A machine-learned model estimated all of the following values to approximate the stated functional; they are not calculations or measurements. Some random noise has been added.

If ML-estimated HSE06 is used for the nearest-neighbour configuration of the Cr_Ca substitutional defect and the Mg-on-Ca substitution in fluorite CaF2, the resulting pair dissociation energy (energy needed to split the neutral pair into isolated neutral defects) is about 1.6 eV.
Here the relaxed work of separation for baddeleyite-type HfO2(001) coated with Rh(111), with S at 5.1 atoms per nm² at the boundary (remark: not checked against measurements) is given by ML-estimated r2SCAN as about 0.2 J/m2.
System: SiGe with the Pt-on-Ge substitution sitting right next to an empty Si lattice site; functional: ML-estimated HSE06; binding energy (energy released when two neutral defects form a neutral pair): 1.7 eV.
System: one Nb atom in place of a host Ti atom and a single Sc interstitial side by side in rutile TiO2; functional: ML-estimated HSE06; binding energy (drop in energy from two distant neutral defects to one neutral pair): -0.45 eV.
Modelling a vacancy on the N sublattice with the Li interstitial as its nearest neighbour in BN (F-43m) (remark: all defects neutral) with ML-estimated HSE06, one finds that the binding energy is 3.5 eV.
At the ML-estimated HSE06 level, the complex binding energy (sum of the two neutral formation energies minus that of the neutral pair) for a single F atom replacing As as a nearest neighbour of Te substituting for As in zinc-blende GaAs is 0.5 eV.
The predicted segregation energy (best interface site versus semiconductor bulk, negative values favour pile-up) for one Pd atom in an interstitial position at the buried interface of Ta2B-covered Si(111) (remark: an idealized interface), using ML-estimated r2SCAN, is -2.4 eV.
